Rough figures, taken from calculations and perturbed at random.

We consider a defect pair of substitutional Ga on the Ge site and substitutional Si on the Ge site in argutite (germanium oxide), for which the approximate HSE06 binding energy (positive if they attract) (between neutral defects) is 0.92 eV.
The binding energy (positive if they attract) (between neutral defects) for a defect pair of substitutional Te on the As site and substitutional Zn on the Ga site in CuAu-I ordered In0.5Ga0.5As (alloy in an ordered configuration), according to approximate HSE06, is about 1.2 eV.
Within approximate HSE06, the binding energy (positive if they attract) (between neutral defects) for a defect pair of substitutional La on the Hf site and substitutional La on the Hf site in hafnium orthosilicate (HfSiO4) (I41/amd, no. 141) comes to -0.27 eV.
The binding energy (positive if they attract) (between neutral defects) for a defect pair of substitutional B on the Si site and a vacant Ge site in zinc-blende Si0.5Ge0.5 (alloy in an ordered configuration) (remark: B_Si–v_Ge(0) can rearrange into a lower defect; B_Si(-1) can rearrange into a lower defect; v_Ge(0) can rearrange into a lower defect), according to approximate HSE06, is 0.74 eV.
Approximate HSE06 predicts the binding energy (positive if they attract) (between neutral defects) for a defect pair of substitutional F on the O site and substitutional Hf on the Al site in rhombohedral lanthanum aluminum oxide (R-3c, no. 167) to be about -0.53 eV.
With exchange and correlation described by approximate HSE06, the binding energy (positive if they attract) (between neutral defects) for a defect pair of Al on a lattice site and N on a lattice site in germanium (Ge) is about 1.77 eV.
Approximate HSE06 | a defect pair of substitutional Mg on the Zn site and substitutional Si on the Ga site in indium gallium zinc oxide (InGaZnO4) (P2/m, no. 10, alloy in an ordered configuration) | binding energy (positive if they attract) (between neutral defects) | about -0.34 eV
Within approximate HSE06, the binding energy (positive if they attract) (between neutral defects) for a defect pair of substitutional Nb on the Zr site and a H interstitial defect in monoclinic zirconium oxide comes to 1.5 eV.
Within the approximate HSE06 approximation, the binding energy (positive if they attract) (between neutral defects) for a defect pair of substitutional Ge on the Si site and a K interstitial defect in α-quartz silicon dioxide (P3221, no. 154) takes the value about 1.37 eV.
Modelling a defect pair of substitutional Na on the Cu site and substitutional Na on the Cu site in cuprite dicopper oxide with approximate HSE06, one finds that the binding energy (positive if they attract) (between neutral defects) is 0.53 eV.
The approximate HSE06 value of the binding energy (positive if they attract) (between neutral defects) for a defect pair of substitutional B on the Si site and a vacant O site in hafnon (hafnium orthosilicate) is about 3.48 eV.
With approximate HSE06, the binding energy (positive if they attract) (between neutral defects) for a defect pair of substitutional Nb on the Hf site and substitutional Sr on the Hf site in monoclinic hafnium dioxide (P21/c, no. 14) (remark: the host may rearrange around Sr_Hf(0)) is 3.20 eV.
At the approximate HSE06 level, the binding energy (positive if they attract) (between neutral defects) for As on Si's site next to Mg on Si's site in 4H-SiC (P63mc) is 2.9 eV.
